Machine-learning estimates for materials that may not exist

Within ML-r²SCAN+rVV10, hexagonal KRbSTe (No. 194) is found to have a density of 3.14 g/cm³.
monoclinic BrH₅Mn₂ (No. 6) was studied in ML-r²SCAN+U+rVV10, where its density equals 3.66 g/cm³.
Within ML-r²SCAN, trigonal ordered Zr₀.₂₅Ti₀.₇₅Zn₂ (No. 156) is found to have a density of 6.92 g/cm³.
hexagonal C₆Na (No. 191) was studied in ML-r²SCAN, where its density equals 2.20 g/cm³.
orthorhombic MoPd₆Rh₆Ta₄Zn₆ (No. 25) was studied in ML-r²SCAN, where its density equals 12.2 g/cm³.
IrAs11Se12Br12 (P1) was studied in ML-HSE06+D3, where its density equals 5.01 g/cm³.
Na23N8H (Pmn21) was studied in ML-HSE, where its density equals 1.68 g/cm³.
Within ML-r²SCAN, Na2MnSi2O6 (Fdd2) is found to have a density of 2.97 g/cm³.
Within ML-HSE06+D3, Ce2TeS2 (R-3m) is found to have a density of 5.64 g/cm³.
orthorhombic Ga₄NiPtY₂ (No. 26) was studied in ML-r²SCAN, where its density equals 8.29 g/cm³.
hexagonal Ba₃F₃Li₉O₁₆P₄ (No. 173) was studied in ML-r²SCAN, where its density equals 3.63 g/cm³.
Nb5Pt (Cmmm) was studied in ML-r²SCAN, where its density equals 10.5 g/cm³.